Estimates, from a fitted model

# ML-estimated formation enthalpy [eV/atom]; ML-estimated tensile modulus [GPa]; ML-estimated T_m [kelvins]
Sr$_3$Cu$_4$ intermetallic (P4$_2$/mnm): -0.08, 36, 820
Hg$_3$P$_2$ (mercury(II) phosphide): 0.01, 42, 670
AgGeI$_5$: -0.31, 17, 490
LaAgF$_4$ (lanthanum silver fluoride) (P$\bar{6}$): -3.31, 69, 1200
IrI2O: -0.39, 51, 900
FeNi$_2$ intermetallic: -0.08, 210, 1700
Mo$_3$S (molybdenum sulfide): -0.27, 220, 1700
TiAuCl$_3$ (titanium gold chloride): -1.34, 27, 700
orthorhombic HoFe0.9Cr0.1O3 (Pnma, #62): -2.88, 220, 2100
TmBSe3: -1.13, 60, 1300
RbTl$_8$Hg$_3$I$_{12}$Br$_3$: -0.66, 17, 570
RbSrBr$_3$ (rubidium strontium bromide): -2.32, 21, 970
GaH$_3$ (gallium trihydride): 0.17, 19, 230
Nd2Cd4S7: -1.35, 67, 1400
Ta2P: -0.76, 300, 2600
BAu: 0.19, 130, 1200
SrSc6Te10: -1.45, 64, 1700
LaScNi$_4$As$_4$ (lanthanum scandium nickel arsenide): -0.83, 140, 1700
K$_3$GaCl$_6$ (potassium gallium chloride): -1.97, 20, 780
KS$_2$ (potassium tetrasulfide): -0.80, 20, 630
AsH$_4$IO$_4$: -0.96, 25, 530
Zr$_2$Nb intermetallic: -0.06, 55, 1900
Ca$_2$HgF$_5$ (calcium mercury fluoride): -3.40, 76, 1200
Li$_3$WNO$_3$: -1.96, 74, 1200